## Ta7AcO19 [Pm, no. 6], temperature: 300
ML-DFT (r2SCAN) results
isotopically pure average lattice thermal conductivity at 300 K (r2SCAN, BTE): 2.7 W/(m K)

## SnGe5As2Se6 [P-1, no. 2]
ML-DFT (r2SCAN) results
isotopically pure average lattice thermal conductivity at 300 K (r2SCAN, BTE): 2.2 W/(m K)

## BiSb5Te7S5 [Pnnm, no. 58]
ML-r2SCAN+rVV10 results
isotopically pure average lattice thermal conductivity at 300 K (r2SCAN, BTE): 0.8 W/(m K)

## In4ZnCdLi4Se4S6 [P2_1/m, no. 11], evaluated at temperature T = 300 K
ML-DFT (r2SCAN) results
κ_lat without phonon-isotope scattering: 3.2 W/(m K)

## Bi2VKAs2Se3S7 [C2, no. 5], evaluated at temperature T = 300 K
ML-DFT (r2SCAN) results
κ_lat without phonon-isotope scattering: 0.4 W/(m K)

## Ag4TeS5 [P-1, no. 2], evaluated at temperature T = 300 K
ML-r2SCAN+rVV10 results
κ_lat without phonon-isotope scattering: 0.5 W/(m K)

## Co3YO6 [R3, no. 146], temperature: 300
ML-DFT (r2SCAN) results
isotopically pure average lattice thermal conductivity at 300 K (r2SCAN, BTE): 20 W/(m K)

## C10H17ON [P1, no. 1]
ML-DFT (r2SCAN) results
isotopically pure average lattice thermal conductivity at 300 K (r2SCAN, BTE): 1.6 W/(m K)

## La5Nd3O12 [I-43m, no. 217], evaluated at temperature T = 300 K
ML-DFT (r2SCAN) results
κ_lat without phonon-isotope scattering: 3 W/(m K)

## SnPt2BaTe4 [I222, no. 23], evaluated at temperature T = 300 K
ML-r2SCAN+rVV10 results
κ_lat without phonon-isotope scattering: 0.7 W/(m K)

## magnesium boron nitride [P6_3/m, no. 176], evaluated at temperature T = 300 K
ML-DFT (r2SCAN) results
κ_lat without phonon-isotope scattering: 17 W/(m K)

## ZnMgS2 [I-42d, no. 122], evaluated at temperature T = 300 K
ML-r2SCAN+rVV10 results
κ_lat without phonon-isotope scattering: 16 W/(m K)